Cmcm CaTi2O4(021) on P63/mmc InSe(0001)
functional: ML-r2SCAN+rVV10
remark: this method failed a lab check
work of separation W_sep: 0.94 J/m2